Bi4GeSe7 in P-3m1 | ML-r²SCAN+rVV10 | C33: 38 GPa
Rh3PdSb2 in Pmc2_1 | ML-r²SCAN | C33: 240 GPa
RhPd2Al2 in Cmmm | ML-r²SCAN | C33: 283 GPa
Cu5In in P-62m | ML-r²SCAN | C33: 216 GPa
Sc2CoAuGa4 in Amm2 | ML-r²SCAN | C33: 201 GPa
Ca2Mg2Al15 in R-3m | ML-r²SCAN | C33: 109 GPa
Ir(Te2)2 in P2/m | ML-r²SCAN | C33: 94 GPa
Sn2GeF6 in P-1 | ML-r²SCAN | C33: 26 GPa
Ba5Ga2Sb in I4/mcm | ML-r²SCAN | C33: 31 GPa
C2H6ClCuAs7 in P21/c | ML-r²SCAN+rVV10 | C33: 33 GPa
U2Al4Te3S9 in C2/c | ML-r²SCAN+U | C33: 51 GPa
BaBiSn in P-6m2 | ML-r²SCAN | C33: 49 GPa
Y3AgN in Cmcm | ML-r²SCAN | C33: 143 GPa
SrInIrO6 in P-31c | ML-r²SCAN | C33: 81 GPa
YMg2Sc3Te2Se6 in P-1 | ML-r²SCAN+rVV10 | C33: 91 GPa
BaPdSb3 in Cmcm | ML-r²SCAN | C33: 95 GPa
Fe2LaRhO6 in P21/c | ML-r²SCAN | C33: 279 GPa
SrMgN5 in I-4m2 | ML-r²SCAN | C33: 112 GPa
Y3Ni2Si2 in Immm | ML-r²SCAN | C33: 145 GPa
HoZr5ScAlIn3 in P63/mcm | ML-r²SCAN | C33: 177 GPa
TaMn3ReSi4Ru3C2 in C2/m | ML-r²SCAN | C33: 383 GPa
CaZrAs4 in Immm | ML-r²SCAN | C33: 117 GPa
W4MoCr5 in P4/mmm | ML-r²SCAN | C33: 529 GPa
SrPdAu2Ga4 in Amm2 | ML-r²SCAN | C33: 113 GPa
Mg4Nb10Al7Pt5 in C2/m | ML-r²SCAN | C33: 243 GPa
Nb4Zn3CuW4 in P-1 | ML-r²SCAN | C33: 310 GPa
Zr3V3Sn2Si in P-62m | ML-r²SCAN | C33: 179 GPa
Rb14Mg49TiMn12 in P-3m1 | ML-r²SCAN | C33: 39 GPa
ZrTi2Ge in I-4 | ML-r²SCAN | C33: 195 GPa
Ba2SrGaSn2Sb in I4/mmm | ML-r²SCAN | C33: 55 GPa
PbC in I4mm | ML-r²SCAN | C33: 78 GPa
Pd2NaH6 in P2_1/c | ML-r²SCAN | C33: 95 GPa